Surrogate-model predictions

Crystal, Symmetry, Case, Theory, Result
wurtzite GaN, P63mc, one Cl atom in place of a host N atom and interstitial Be side by side, ML-estimated HSE06, neutral complex dissociation energy 0.58 eV
monoclinic ZrO2, -, interstitial Cu next to interstitial Zr, estimated HSE06, complex binding energy for total charge +3 0.21 eV
anatase TiO2, -, Nb on Ti's site next to Ta on Ti's site, ML-predicted HSE06, energy gain upon Nb_Ti(+1) + Ta_Ti(+1) → Nb_Ti–Ta_Ti(+2) -0.11 eV
cubic Sc2O3, Ia-3, V_O defect immediately neighbouring Te substituting for O, ML-HSE06, binding energy for Te_O(+2) + v_O(+2) → Te_O–v_O(+4) 0.3 eV
quartz (SiO2), P3221, nearest-neighbour pair of the Sn_Si substitutional defect and substitutional Ba on the Si site, estimated HSE06, binding energy associated with Ba_Si(-2) + Sn_Si(0) → Ba_Si–Sn_Si(-2) 0.13 eV
sinoite (Si2N2O), -, "barium on the silicon site next to an extra, interstitial chromium atom", ML-predicted HSE06, fixed-charge binding energy for Ba_Si(-2) + Cr_i(0) → Ba_Si–Cr_i(-2) 0.68 eV
β-Si3N4, -, O on N's site next to interstitial Fe, surrogate HSE06, reaction energy gain for O_N(-1) + Fe_i(0) → O_N–Fe_i(-1) 1.24 eV
4H-SiC, -, 1NN complex of S substituting for Si with one Pd atom in place of a host C atom, ML-HSE06, binding energy with pair and constituents neutral 3.22 eV
zinc-blende GaAs, -, single Li interstitial with P substituting for Ga as its nearest neighbour, ML-estimated HSE06, stabilization energy of the pair in P_Ga(0) + Li_i(+1) + 2 e⁻ → P_Ga–Li_i(-1) 0.44 eV
rhombohedral LaAlO3, -, In on the La sublattice adjacent to a single In atom replacing Al, ML-estimated HSE06, E_B (neutral) 0.18 eV
silicon, -, interstitial Cr next to interstitial O, ML-predicted HSE06, neutral-state association energy 0.55 eV
monoclinic HfO2, -, first-neighbour pair formed by a single N interstitial and a single Lu atom replacing Hf, estimated HSE06, binding energy associated with Lu_Hf(-1) + N_i(0) → Lu_Hf–N_i(-1) 0.23 eV
litharge-type SnO, -, nearest-neighbor pair of strontium in place of one tin atom and indium at a tin site, estimated HSE06, binding energy of the neutral pair 0.09 eV
bulk 2H-WS2, -, complex of a Be_i interstitial and a Mn atom at an interstitial site, estimated HSE06, pair binding energy at total charge 0 0.69 eV
HfZrO4, Pc, "substitutional Cd on the Zr sublattice next to a N_i interstitial, an ordered alloy", ML-HSE06, reaction energy gain for Cd_Zr(0) + N_i(+3) → Cd_Zr–N_i(+3) 2.19 eV
CuAu-I ordered InGaAs2, -, "nearest-neighbour pair of Sn substituting for Ga and one Mg atom in place of a host Ga atom, an ordered alloy", estimated HSE06, "binding energy, neutral complex from neutral partners 0.87 eV"